At the ML-r2SCAN level, SrPd₄Bi₂ (P4₂/mnm, No. 136) shows a permittivity at 633 nm (ε2) of 15.4.

According to ML-r2SCAN, Ca₃ZnNiP₂Ir₂ (P4/mmm, No. 123) has a permittivity at 633 nm (ε2) of 14.8.

At the ML-r2SCAN level, RbBa₁₄Al₇In₃Pd₁₄ (P4/n, No. 85) shows a permittivity at 633 nm (ε2) of 12.9.

According to ML-r2SCAN, Pt₂CuB₂ (I4/mmm, No. 139) has a permittivity at 633 nm (ε2) of 16.9.

According to ML-r2SCAN, SrNi₅Sb₂ (Immm, No. 71) has a permittivity at 633 nm (ε2) of 12.2.

According to ML-r2SCAN, HfZrFeRh (F4̄3m, No. 216) has a permittivity at 633 nm (ε2) of 20.4.

According to ML-r2SCAN, CaPu₄Ti₃Bi₃O₁₉ (R3̄m, No. 166) has a permittivity at 633 nm (ε2) of 1.5.

According to ML-r2SCAN, Sc₆NiAg₅ (Cmmm, No. 65) has a permittivity at 633 nm (ε2) of 6.8.